Machine-learning estimates, not calculations

Calculations on Cr (110) deposited on fluorite-type CdF₂ (110) with ML-predicted r2SCAN+rVV10 (remark: this method failed a lab check: a work of adhesion's change between two substrates) yield a work of separation of 2.32 J/m². Calculations on hexagonal Hf₂S (101̄2) deposited on hexagonal V₂AlC (0001) with ML-predicted r2SCAN+rVV10 yield a work of separation of 3.7 J/m². Calculations on Fm-3m LaTe(100) on P63mc ZnO(0001)B with ML-predicted r2SCAN+rVV10 (remark: this method failed a lab check: work of separation) yield a work of separation of 2.31 J/m². Calculations on hexagonal MoS₂ (0001) deposited on α-BiTaO₄ (010) with ML-predicted r2SCAN+rVV10 yield a work of separation of 0.25 J/m². Calculations on P63/mmc Co(0001) on P42/mnm MgH2(110) with ML-predicted r2SCAN+rVV10 (remark: this method failed a lab check: work of separation) yield a work of separation of 1.99 J/m². Calculations on tetragonal WSi₂ (101) deposited on orthorhombic BaGeO₃ (001) with ML-predicted r2SCAN+rVV10 (remark: this method failed a lab check: work of separation) yield a work of separation of 0.79 J/m². Calculations on orthorhombic CoGe₂ (201) deposited on rhombohedral KYS₂ (101̄4) with ML-predicted r2SCAN+rVV10 (remark: this method failed a lab check: work of separation) yield a work of separation of 0.62 J/m². With ML-predicted r2SCAN+rVV10, we obtain for Sr (111) deposited on O-ended delafossite-type PdCoO₂ (0001) (remark: this method has passed no lab check, and failed one on pairs that react) a work of separation of 4.67 J/m². Calculations on hexagonal Pt₂B (101̄0) deposited on hcp Lu (0001) with ML-predicted r2SCAN+rVV10 yield a work of separation of 4.67 J/m². With ML-predicted r2SCAN+rVV10, we obtain for Pnma Cd2GeAs4(100) on R-3m Sb2Te3(0001) a work of separation of 0.39 J/m². With ML-predicted r2SCAN+rVV10, we obtain for tetragonal YSi₂ (101) deposited on tetragonal HfH₂ (112) a work of separation of 2.03 J/m². Calculations on P63/m Nb3S4(10-10) on Pbam Bi2Al4O9(100) with ML-predicted r2SCAN+rVV10 (remark: this method failed a lab check: work of separation) yield a work of separation of 1.36 J/m².